A fitted model's guesses for possibly hypothetical materials (not first-principles results).

Q: What does ML-r2SCAN with HSE06 band edges give for ScPd on Ga2AsSb(001) (remark: this method failed a lab check)?
A: The electron barrier is -0.10 eV.

Task: estimate the ML-r2SCAN+rVV10 result for Bi3Cl4O4Y (space group Pmm2, orthorhombic).
Answer: shear modulus 34.4 GPa

Q: What does ML-r2SCAN+rVV10 with HSE06 band edges give for the SRO(100)/BiCuS2(100) interface (remark: this method failed a lab check)?
A: The electron barrier is 0.37 eV.

Task: estimate the ML-GW (G0W0 from HSE06) result for Na2LiAsTe4 (space group Fddd).
Answer: predicted band gap 1.04 eV

Q: What does ML-DFT-r2SCAN give for Ba2O8Ti3 (space group Pmmn, orthorhombic) (300 K)?
A: The isotopically pure lattice thermal conductivity is 2.94 W/(m K).

Q: What does an ML model of the study of a defect (r2SCAN, against HSE06's band edges) give for H_{i} in Li6MgS3Te (space group F-43m, cubic) (remark: further charges may be stable)?
A: The defect's formation energy in mid-gap, under the growth that favours it is 1.91 eV.

Task: estimate the ML-DFT-r2SCAN result for FeMoY (space group R-3m, rhombohedral) (remark: without LO-TO splitting).
Answer: highest zone-center phonon 263 cm-1

Q: What does ML-DFT-HSE06 give for Cd2Ga3LaO14Si2Zr (space group C2, monoclinic) (remark: without LO-TO splitting)?
A: The highest zone-center phonon is 1001 cm-1.

Task: estimate the ML-r2SCAN+rVV10 result for amorphous Si40N22Nb38 at 2.590 g/cm³ (remark: a learned potential made the glass).
Answer: Young's modulus 192 GPa

Q: What does ML-DFT-HSE06 give for BiO(NO3) (space group P-1)?
A: The predicted band gap is 4.05 eV.

Q: What does ML-r2SCAN+U+rVV10 give for CuFeLi2O9Rh4 (space group P-6m2, hexagonal)?
A: The predicted band gap is 0.62 eV.

Task: estimate the ML-DFT-r2SCAN result for Au and Sc on each other's sites in ScAu4In (space group I-4) (charge: 0).
Answer: energy to exchange two nearby atoms 1.40 eV

Q: What does ML-r2SCAN with HSE06 band edges give for interstitial H in CaMoO4·H2O (space group P-1) (remark: further charges may be stable)?
A: The transition level above valence band (+1/0) is 4.06 eV.

Task: estimate the ML-r2SCAN+D3 result for amorphous Ge-S-As (25 at.% S and 13 at.% As, balance Ge) (remark: a learned potential made the glass).
Answer: predicted gap without tail states 1.29 eV

Q: What does ML-DFT-HSE06 give for BeCl4Se4Zn5 (space group Cmm2, orthorhombic)?
A: The formation energy is -1.05 eV/atom.

Q: What does ML-PBEsol with spin–orbit coupling give for OSc4Te3 (space group Cmmm, orthorhombic)?
A: The resistivity at 300 K is 85 μΩ cm.